Rough figures, taken from calculations and perturbed at random.

Property: binding energy (positive if they attract) (between neutral defects); system: a defect pair of interstitial oxygen and substitutional zirconium on the yttrium site in cubic yttrium oxide (#206); approximate HSE06 hybrid DFT value: 2.61 eV.
For a system consisting of interstitial H next to interstitial H in 4H-SiC (P63mc), the approximate HSE06 hybrid DFT binding energy (positive if they attract) (between neutral defects) is 2.90 eV.
The entry for a defect pair of substitutional silicon on the gallium site and substitutional beryllium on the gallium site in wurtzite gallium nitride records the approximate HSE06 hybrid DFT binding energy (positive if they attract) (between neutral defects) as about 3.2 eV.
[approximate HSE06 hybrid DFT] The binding energy (positive if they attract) (between neutral defects) for Ge on Zr's site next to Y on Zr's site in monoclinic ZrO2 (P21/c) is about 1.61 eV.
Next is Ge on Si's site next to interstitial Cl in diamond cubic Si (Fd-3m), where approximate HSE06 hybrid DFT puts the binding energy (positive if they attract) (between neutral defects) at -0.35 eV.
The binding energy (positive if they attract) (between neutral defects) for a defect pair of nitrogen on the boron site and substitutional aluminum on the boron site in h-boron nitride (#194), according to approximate HSE06 hybrid DFT, is 0.39 eV.
If approximate HSE06 hybrid DFT is used for a defect pair of interstitial hydrogen and nitrogen on a lattice site in α-germanium, the resulting binding energy (positive if they attract) (between neutral defects) is about 2.43 eV.
Estimated binding energy (positive if they attract) (between neutral defects) for Mg on Hf's site next to Mg on Hf's site in monoclinic HfO2 (P21/c) (remark: the host may rearrange around Mg_Hf–Mg_Hf(0)) (approximate HSE06 hybrid DFT): about 0.69 eV.
Based on approximate HSE06 hybrid DFT, the binding energy (positive if they attract) (between neutral defects) for a defect pair of substitutional yttrium on the zirconium site and substitutional titanium on the zirconium site in m-zirconia is estimated at about -0.1 eV.
The table lists the approximate HSE06 hybrid DFT binding energy (positive if they attract) (between neutral defects) for Al on Ti's site next to a vacancy of O in tetragonal SrTiO3 (I4/mcm) (remark: sensitive to the host's soft mode; the perfect host can distort, which the reference lacks) as 2.8 eV.
The approximate HSE06 hybrid DFT prediction for the binding energy (positive if they attract) (between neutral defects) of a defect pair of substitutional zirconium on the lanthanum site and substitutional germanium on the lanthanum site in hexagonal lanthanum oxide (#164) (remark: Ge_La–Zr_La(0) has rearranged away from the named sites; the host may rearrange around Ge_La–Zr_La(0); a level of Zr_La(0) may be missing) is about 2.94 eV.
According to approximate HSE06 hybrid DFT, the binding energy (positive if they attract) (between neutral defects) for a defect pair of substitutional gallium on the zinc site and substitutional chlorine on the oxygen site in zincite (zinc oxide) equals about -0.77 eV.
The binding energy (positive if they attract) (between neutral defects) that approximate HSE06 hybrid DFT assigns to a defect pair of an oxygen vacancy and substitutional nitrogen on the oxygen site in anatase (titanium dioxide) (remark: N_O–v_O(+1) is lower with its parts further apart; a level of N_O–v_O may be missing) is about 2.38 eV.
Entry for a defect pair of substitutional nitrogen on the selenium site and substitutional indium on the zinc site in zinc-blende ZnSe (#216): approximate HSE06 hybrid DFT binding energy (positive if they attract) (between neutral defects) = 3.00 eV.
Here the binding energy (positive if they attract) (between neutral defects) for Sn on Ga's site next to Sn on Ga's site in wurtzite GaN (P63mc) is given by approximate HSE06 hybrid DFT as -0.21 eV.
In the approximate HSE06 hybrid DFT description of a defect pair of a silicon vacancy and substitutional boron on the germanium site in zinc-blende Si0.5Ge0.5 (modeled as an ordered alloy), the binding energy (positive if they attract) (between neutral defects) is about 0.00 eV.
With exchange and correlation described by approximate HSE06 hybrid DFT, the binding energy (positive if they attract) (between neutral defects) for a defect pair of interstitial lithium and substitutional tin on the silicon site in quartz (silica) (#154) is about 3.2 eV.
Note on a defect pair of substitutional arsenic on the tellurium site and substitutional silver on the cadmium site in cubic cadmium telluride (remark: the host may rearrange around Ag_Cd–As_Te(0)): binding energy (positive if they attract) (between neutral defects) with approximate HSE06 hybrid DFT is 1.0 eV.
